compound, symmetry, case, theory, remark, result
monoclinic O4 Ti1 V1, Pm, -, "ML-HSE06, on the structure from r2SCAN+U", -, high-frequency dielectric constant 5.42
InP(110) covered by ZnSe₂(100), -, -, ML-r2SCAN+rVV10, this method failed a lab check, work of separation 0.73 J/m²
monoclinic Hf1 O4 Sn1, P2/c, Hf vacancy (V_Hf), ML-r2SCAN with HSE06 band edges, further charges may be stable, trap level Et − Ev (0/+1) 1.57 eV
monoclinic B5 Ga1 H2 O10, C2, -, ML-r2SCAN, -, ε(0) 7.5
crystalline SrV on amorphous HfSiO4 with 2 O/nm² between them, -, -, ML-r2SCAN, a learned potential made the glass, work of separation with slabs frozen at the interface geometry 2.57 J/m²
amorphous In42Zn34Sn24 oxide, -, -, ML-r2SCAN+rVV10, a learned potential made the glass, gravimetric density 6.50 g cm⁻³
rhombohedral Ga1 Po3 S5 Sb2 Sn3, R3m, (11-20)-oriented surface, an ML model of the study of adsorption in HSE06+D4 (starting from r2SCAN+rVV10's structures), -, E_ads(O) from HSE06+D4 0.95 eV
tetragonal Ga2 V3, P4/mbm, -, ML-r2SCAN, -, bulk modulus B0 135 GPa
CaO(100) covered by cubic ZnS(110), -, -, ML-r2SCAN+rVV10, this method failed a lab check, work of separation 0.53 J/m²
body-centered cubic columbium, -, isolated Ga solute atom, ML-r2SCAN, -, heat of solution with respect to the pure elemental solute -0.79 eV
orthorhombic dizinc titanate (Zn₂TiO₄), Imma, -, ML-r2SCAN, -, ε(0) 52.8
amorphous Si₀.₈₈Zr₀.₁₂O₁.₁₀₆N₀.₅₉₆, -, -, ML-r2SCAN+rVV10, a learned potential made the glass, formation energy per atom (E_form) -2.27 eV atom⁻¹
rhombohedral Al2 Rh3 Ta3, R32, (01-12)-oriented surface, ML-r2SCAN, -, surface energy γ 2.47 J/m²
W(110) on YOF(0001) (rhombohedral oxyfluoride structure), -, -, ML-r2SCAN+rVV10 with HSE06 band edges, -, Schottky barrier to the conduction band 2.77 eV
amorphous 37.9Bi₂O₃·35.9TiO₂·20.7GeO₂·5.5HfO₂, -, -, ML-r2SCAN with HSE06's shift, a learned potential made the glass; this method failed a lab check, predicted optical band gap (Tauc) 3.67 eV
triclinic Cu1 O6 Zn1 Zr2, P-1, -, ML-HSE06, -, predicted bandgap energy 3.61 eV
ZnSiAsSb, I212121, (110) surface, ML-r2SCAN, -, r²SCAN adsorption energy of H -0.35 eV
TbAsO4, I41/amd, at 300 K, ML-r2SCAN, -, isotopically pure lattice thermal conductivity 11.9 W/(m K)
Sb₂Te₃ monolayer on a TaSe₂ electrode, -, -, ML-r2SCAN+rVV10, -, unrelaxed interfacial cleavage energy 0.30 J/m²
rhombohedral Ga1 O6 Sb1 Sc2, R-3, (10-14)-oriented surface, ML-r2SCAN, -, surface energy γ 0.56 J/m²
orthorhombic ordered SiSe₀.₄S₁.₆, Ibam, (121)-oriented surface, ML-r2SCAN+rVV10, -, ionization potential 6.07 eV
In₂AsP(001)–OsO₂ interface, -, -, ML-r2SCAN with HSE06 band edges, this method failed a lab check, Schottky barrier to the conduction band -0.02 eV
monolayer SnSe on Sn(101), -, -, ML-r2SCAN+rVV10, -, unrelaxed interfacial cleavage energy 0.54 J/m²
monoclinic Ir2 La2 Mg3, C2/m, -, ML-r2SCAN, -, predicted bandgap energy 0.00 eV
"AlMo on a-HfSiO₄, interfacial oxygen 7 nm⁻²", -, -, ML-r2SCAN, a learned potential made the glass; this method failed a lab check, "effective gate work function φm,eff 4.14 eV"
ZnO(000-1)–ScAl₃ interface, -, -, ML-r2SCAN with HSE06 band edges, this method failed a lab check, Schottky barrier to the conduction band -0.13 eV
monoclinic Ge2 La8 Pd1, C2/m, (11-3)-oriented surface, ML-r2SCAN, -, surface energy γ 0.81 J/m²
Cu₃Au(100)/cubic GaN(100), -, -, ML-r2SCAN+rVV10 with HSE06 band edges, this method failed a lab check, Schottky barrier to the conduction band 1.24 eV
"amorphous Si₁₆C₄₅N₁₀H₂₉ (at.%, density 2.795 g/cm³)", -, -, ML-r2SCAN, a learned potential made the glass, DC dielectric constant 9.6
hexagonal Ge1 In2 V3, P-6, (12-30)-oriented surface, ML-RPBE, -, surface energy γ 1.10 J/m²
trigonal Mg6 O9 Sc2, P-31m, -, ML-HSE06, -, predicted bandgap energy 6.10 eV
Ba2Ca2Sb3, C2/m, -, ML-r2SCAN+rVV10, -, elastic shear modulus 17.4 GPa